To the reader: each result here is what a machine-learned model estimates the named functional would give, not a calculation or measurement. Some random noise has been added.

Result for P occupying one Zn site next to a vacant Te site in ZnTe, surrogate HSE06 level, neutral complex binding energy: about 2.0 eV.
The predicted relaxed work of separation (impurity left on the energetically preferred surface) for the Mo(110)/TaN-ended Ta2N(10-11) (ε-Fe2N structure) junction incorporating 7.8 atoms/nm² of B (remark: not checked against measurements), using surrogate r2SCAN, is about 3.2 J/m2.
Modelling Zr at an interstitial site at the plane of contact between Y5Si3 and Ge(001) (remark: an idealized interface) with surrogate r2SCAN, one finds that the segregation energy (final minus initial energy as the dopant leaves the semiconductor interior for the best interface site) is -2.9 eV.
Entry for the Te_Si substitutional defect at the interface of amorphous SiO2 on Si(001) (remark: an idealized interface; a learned potential made the glass): surrogate r2SCAN segregation energy (negative when the best interface site is more stable than a site inside the semiconductor) = about -1.0 eV.
For reference, the surrogate HSE06 neutral-state binding energy for a single Ru interstitial directly beside the Zr interstitial in HfO2 (P21/c) is 0.3 eV.
Surrogate r2SCAN predicts the work of separation for the La(111)/rock salt-type HfC(001) interface with B at a dose of 8.2e14 cm^-2 (remark: not checked against measurements) to be about 2.5 J/m2.
We report the surrogate r2SCAN segregation energy (final minus initial energy as the dopant leaves the semiconductor interior for the best interface site) for an interstitial Li atom at the junction of Mo and Si(111) (remark: an idealized interface) as about -0.4 eV.
According to surrogate HSE06, the neutral binding energy (referenced to the two isolated neutral defects, positive if pairing is favoured) for an adsorbed Co atom next to Te substituting for Se in monolayer WSe2 equals 1.1 eV.
For reference, the surrogate HSE06 binding energy for interstitial Mn with H at an interstitial site as its nearest neighbour in polar orthorhombic HfO2 (remark: all defects neutral) is about 1.1 eV.
When Cr(110)/Pb-ended PbTiO3(100) (tetragonal perovskite structure) with 6.1e14 S atoms per square centimetre between film and substrate (remark: not checked against measurements) is treated with surrogate r2SCAN, the relaxed separation work (lower of the values for leaving the impurity on the film or on the substrate) is 0.2 J/m2.
If surrogate r2SCAN is used for interstitial O where TiRh3 meets SiGe(110) (remark: an idealized interface), the resulting best-site segregation energy (interface minus semiconductor interior) is about -0.2 eV.
The surrogate HSE06 value of the neutral-state binding energy for CeO2 containing the Bi_Ce substitutional defect and Cu occupying one Ce site as nearest neighbours is about 2.1 eV.
According to surrogate r2SCAN, the interfacial dopant segregation energy for an interstitial Al atom sitting between the FeCo2Si film and the Si(110) surface (remark: an idealized interface) equals -3.4 eV.
For substitutional B located at the Si(001)/LaZn boundary (remark: an idealized interface), surrogate r2SCAN gives the best-site segregation energy (interface minus semiconductor interior) as -0.68 eV.
The surrogate r2SCAN number for the relaxed adhesion energy (work per area to split the interface, minimized over which surface keeps the impurity) of a film of Ru(0001) on In2O3(0001) (corundum structure) with F at 11.5 atoms per nm² at the interface (remark: not checked against measurements) is 0.57 J/m².
Q: What is the surrogate HSE06 neutral-pair binding energy (positive when the pair is more stable than its separate neutral parts) for the nearest-neighbour configuration of substitutional Ag on the Ge site and one Co atom in an interstitial position in germanium? A: about 1.34 eV.
